Surrogate-model predictions

crystal  method  work of separation [J/m²]
Sm₂O₂Se(01-11) (P-3m1) on a SrCaSi(001) (Pnma) substrate  ML-r2SCAN+rVV10  1
copper germanium selenide (010) (Cc) on a lithium zinc phosphide (110) (F-43m) substrate  ML-r2SCAN+rVV10  1.4